Surrogate-model predictions

ML-estimated r²SCAN+rVV10 gives Pm-3m TbMg(110) on Fd-3m Bi2Sn2O7(110) (remark: this method failed a lab check: work of separation) an interface separation energy of 3.57 J/m². ML-estimated r²SCAN+rVV10 gives P63/mmc Tm(10-10) on P2/c GdTaO4(001) (remark: this method failed a lab check: work of separation) an interface separation energy of 2.25 J/m².